Machine-learning estimates for real and hypothetical materials

ML-r2SCAN run on NbLaO4 (space group I4_1/amd, no. 141), calculated at 300 K finished: median lifetime of the phonons responsible for heat conduction = 8 ps
ML-r2SCAN run on C16H12N2O6Zn (space group P-1, no. 2), calculated at 300 K finished: median lifetime of the phonons responsible for heat conduction = 5 ps
ML-r2SCAN run on KNi2S3 (space group R-3m), at 300 K finished: median lifetime of the phonons responsible for heat conduction = 6 ps
ML-r2SCAN+U run on SrCoF4 (space group Ama2), at 300 K finished: median lifetime of the phonons responsible for heat conduction = 2.5 ps
ML-r2SCAN run on YAgSeS (space group P2_1, no. 4), calculated at 300 K finished: median lifetime of the phonons responsible for heat conduction = 11 ps
ML-r2SCAN run on MgP2 (space group Pna2_1, no. 33), calculated at 300 K finished: median lifetime of the phonons responsible for heat conduction = 37 ps
ML-r2SCAN run on MgCrO(SnO4) (space group P2_12_12_1, no. 19), calculated at 300 K finished: median lifetime of the phonons responsible for heat conduction = 7 ps
ML-r2SCAN run on BaAg2GeS4 (space group I222, no. 23), calculated at 300 K finished: median lifetime of the phonons responsible for heat conduction = 10 ps
ML-r2SCAN run on Ac(OH)2F (space group Pnma, no. 62), calculated at 300 K finished: median lifetime of the phonons responsible for heat conduction = 7 ps
ML-r2SCAN+U run on Ac2AlCrO6 (space group P1, no. 1), calculated at 300 K finished: median lifetime of the phonons responsible for heat conduction = 14 ps
ML-r2SCAN run on Li2NiSiO4 (lithium nickel silicate) (space group C2, no. 5), calculated at 300 K finished: median lifetime of the phonons responsible for heat conduction = 12 ps
ML-r2SCAN+U run on MnCo16P9Br3O36F6 (space group P312, no. 149), calculated at 300 K finished: median lifetime of the phonons responsible for heat conduction = 8 ps
ML-r2SCAN run on RuTa2O7 (space group Cm, no. 8), calculated at 300 K finished: median lifetime of the phonons responsible for heat conduction = 15 ps
ML-r2SCAN+rVV10 run on K3Ag3As2 (space group R-3m, no. 166), calculated at 300 K finished: median lifetime of the phonons responsible for heat conduction = 7 ps
ML-r2SCAN run on CdMgGe2As4 (space group I-4), at 300 K finished: median lifetime of the phonons responsible for heat conduction = 80 ps
ML-r2SCAN run on AlCoBi2Se3O3 (space group Imm2, no. 44), calculated at 300 K finished: median lifetime of the phonons responsible for heat conduction = 5 ps
ML-r2SCAN run on BaSnTeO6 (space group P312), at 300 K finished: median lifetime of the phonons responsible for heat conduction = 12 ps
ML-r2SCAN run on GaNbO4 (gallium niobate) (space group I4_1md, no. 109), calculated at 300 K finished: median lifetime of the phonons responsible for heat conduction = 2.8 ps
ML-r2SCAN run on BaAl2Ge2O8 (space group P2_1/c, no. 14), calculated at 300 K finished: median lifetime of the phonons responsible for heat conduction = 17 ps
ML-r2SCAN run on ZnCu(CO3)F2 (space group Pbcm), at 300 K finished: median lifetime of the phonons responsible for heat conduction = 5 ps
ML-r2SCAN+U run on Mg2Fe2SeS3O12 (space group P-1, no. 2), calculated at 300 K finished: median lifetime of the phonons responsible for heat conduction = 6 ps
ML-r2SCAN run on NdY7O12 (space group C2/c, no. 15), calculated at 300 K finished: median lifetime of the phonons responsible for heat conduction = 28 ps
ML-r2SCAN+U run on BeSnMoO6 (space group P4_2nm, no. 102), calculated at 300 K finished: median lifetime of the phonons responsible for heat conduction = 8 ps
ML-r2SCAN run on BaEu2Si2O8 (space group P2_1/c, no. 14), calculated at 300 K finished: median lifetime of the phonons responsible for heat conduction = 10 ps